Estimates for ideal, clean interfaces

Calculations on Y2Ti2O7 (110) (Fd-3m) covered by Co2FeAl (110) (Fm-3m) with ML-estimated r2SCAN+rVV10 (remark: this method failed a lab check: work of separation) yield a W_sep of 1.06 J m-2. Calculations on Fm-3m TiN(100) on F-43m InAs(100) with ML-estimated r2SCAN+rVV10 (remark: this method failed a lab check: work of separation) yield a W_sep of 1.04 J m-2. With ML-estimated r2SCAN+rVV10, we obtain for Pnma Ni2Ge(001) on Fd-3m YIr2(100) a W_sep of 3.71 J m-2. Calculations on P4/mmm PdHg(110) on P63/mmc AuSn(10-10) with ML-estimated r2SCAN+rVV10 yield a W_sep of 1.5 J m-2. Calculations on Mo-terminated SrMoO3 (001) (cubic perovskite type) with a W (110) overlayer with ML-estimated r2SCAN+rVV10 (remark: this method has passed no lab check, and failed one on pairs that react) yield a W_sep of 3.18 J m-2. Calculations on Cmcm ZrSi(001) on Pnma ZrGe(001) with ML-estimated r2SCAN+rVV10 yield a W_sep of 2.22 J m-2. With ML-estimated r2SCAN+rVV10, we obtain for Nd2O3 (0001) (P-3m1) covered by NiGe (101) (Pnma) (remark: this method failed a lab check: work of separation) a W_sep of 1.31 J m-2. With ML-estimated r2SCAN+rVV10, we obtain for P63/mmc Tc(10-10) on Cmcm InBr(010) (remark: this method failed a lab check: work of separation) a W_sep of 1.5 J m-2. With ML-estimated r2SCAN+rVV10, we obtain for Im-3m Fe(110) on P42/n Nb3Si(110) a W_sep of 4.92 J m-2. With ML-estimated r2SCAN+rVV10, we obtain for Mn3Ga (001) (I4/mmm) covered by WC (10-10) (P-6m2) a W_sep of 4.4 J m-2. Calculations on Al5C3N (0001) (P6_3/mmc) covered by CuAl2 (101) (I4/mcm) with ML-estimated r2SCAN+rVV10 (remark: this method failed a lab check: work of separation) yield a W_sep of 1.17 J m-2. With ML-estimated r2SCAN+rVV10, we obtain for VTc (111) (Pm-3m) covered by Mo2B (101) (I4/mcm) a W_sep of 5.76 J m-2.